# Values estimated by a neural network (not first-principles results)

Within ML-r2SCAN, ScFeO (space group P4/nmm) is found to have an absorption of a small sphere in water (700 to 1350 nm) of 7.09 μm²/μm³.